Compound & Symmetry & Case & Functional & Formation energy of a close antisite pair [eV] \\
\hline
VC & Fm-3m & C and V on each other's sites, charge: 0 & ML-r2SCAN meta-GGA & 11.6 \\
tetragonal Sc2ZrGa2 & P4/mbm & paired Ga-on-Zr and Zr-on-Ga antisites, charge: 0 & ML-r2SCAN meta-GGA & 1.8 \\
hexagonal NiPtAs & P-62m & paired Ni-on-Pt and Pt-on-Ni antisites, charge: 0 & ML-r2SCAN meta-GGA & 0.2 \\
cubic Ni2FeS4 & Fd-3m & paired Fe-on-Ni and Ni-on-Fe antisites, charge: 0 & ML-r2SCAN meta-GGA & 0.3 \\
tetragonal NiPt3 & P4/mmm & paired Ni-on-Pt and Pt-on-Ni antisites, charge: 0 & ML-r2SCAN meta-GGA & 0.3 \\
rhombohedral Li8Cl3 & R-3m & paired Li-on-Cl and Cl-on-Li antisites, charge: 0 & ML-r2SCAN meta-GGA & 1.5 \\
orthorhombic Ba2SrBi2 & Cmc21 & paired Ba-on-Sr and Sr-on-Ba antisites, charge: 0 & ML-r²SCAN+rVV10 & 0.4 \\
In2SbAs & I-42d & As and Sb on each other's sites, charge: 0 & ML-r²SCAN+rVV10 & 0.0 \\
Cu2HgSnS4 & I-42m & Cu and Hg on each other's sites, charge: 0 & ML-r2SCAN meta-GGA & 0.3 \\
orthorhombic IrAl3 & Pnma & paired Al-on-Ir and Ir-on-Al antisites, charge: 0 & ML-r2SCAN meta-GGA & 2.3 \\
tetragonal BaMgMnN2 & P4/nmm & paired Mn-on-Mg and Mg-on-Mn antisites, charge: 0 & ML-r2SCAN meta-GGA & 0.8 \\
trigonal Al52CuMo7 & P312 & paired Mo-on-Al and Al-on-Mo antisites, charge: 0 & ML-r2SCAN meta-GGA & 1.5 \\
orthorhombic Li3Mg2Hg & Amm2 & paired Li-on-Hg and Hg-on-Li antisites, charge: 0 & ML-r2SCAN meta-GGA & 0.2 \\
orthorhombic CaNiGe2 & Cmcm & paired Ge-on-Ni and Ni-on-Ge antisites, charge: 0 & ML-r2SCAN meta-GGA & 0.9 \\
monoclinic Ti4In3CoP8S4 & C2/m & paired Co-on-Ti and Ti-on-Co antisites, charge: 0 & ML-r2SCAN meta-GGA & 1.7 \\
rhombohedral MnVO2 & R-3m & paired Mn-on-V and V-on-Mn antisites, charge: 0 & ML-r2SCAN meta-GGA & 0.8 \\
monoclinic KSbS2 & P21/c & paired Sb-on-K and K-on-Sb antisites, charge: 0 & ML-r2SCAN meta-GGA & 1.1 \\
tetragonal Sr2Sn2Bi & P4/mbm & paired Bi-on-Sn and Sn-on-Bi antisites, charge: 0 & ML-r²SCAN+rVV10 & 0.2 \\
monoclinic Lu2MgTaO5N & Pc & paired N-on-Lu and Lu-on-N antisites, charge: 0 & ML-r2SCAN meta-GGA & 9.5 \\
Ag2MgPbS4 & I-4 & Ag and Mg on each other's sites, charge: 0 & ML-r2SCAN meta-GGA & 0.2 \\
orthorhombic ordered ThSn1.5Si0.5 & Pmma & paired Sn-on-Si and Si-on-Sn antisites, charge: 0 & ML-r2SCAN meta-GGA & 0.2 \\
Al3GaSnTeAs2 & I-42m & As and Te on each other's sites, charge: 0 & ML-r²SCAN+rVV10 & 0.1 \\
monoclinic V2Ru5Ir & Cm & paired V-on-Ru and Ru-on-V antisites, charge: 0 & ML-r2SCAN meta-GGA & -0.2 \\
rhombohedral Na2Gd2PdF13 & R3 & paired Na-on-Pd and Pd-on-Na antisites, charge: 0 & ML-r2SCAN meta-GGA & 2.6 \\
cubic MnZn3Se4 & P-43m & paired Mn-on-Zn and Zn-on-Mn antisites, charge: 0 & ML-r2SCAN meta-GGA & 0.2 \\
orthorhombic DyNiB4 & Pbam & paired Dy-on-B and B-on-Dy antisites, charge: 0 & ML-r2SCAN meta-GGA & 7.5 \\
Ba2AlTaO6 & Fm-3m & Al and Ta on each other's sites, charge: 0 & ML-r2SCAN meta-GGA & 1.4 \\
monoclinic Ba8Rh2Ag3 & C2/m & paired Ag-on-Rh and Rh-on-Ag antisites, charge: 0 & ML-r2SCAN meta-GGA & -0.1 \\
Be2SnSiP4 & I-4 & Si and Sn on each other's sites, charge: 0 & ML-r2SCAN meta-GGA & -0.1 \\
cubic Zr7ZnPt3 & Im-3m & paired Zr-on-Pt and Pt-on-Zr antisites, charge: 0 & ML-r2SCAN meta-GGA & 1.9 \\
NiWO4 & C2/m & W and Ni on each other's sites, charge: 0 & ML-r²SCAN+U & 4.6 \\
tetragonal Mg5IrAg4 & P4/mmm & paired Mg-on-Ir and Ir-on-Mg antisites, charge: 0 & ML-r2SCAN meta-GGA & 1.1 \\